Machine-learning estimates for possibly hypothetical materials (not first-principles results).

La12YCo9Si4Ni2 in Cmcm was studied in ML-DFT (r2SCAN), where its daylight transmission at 10 nm thickness equals 22.2 %.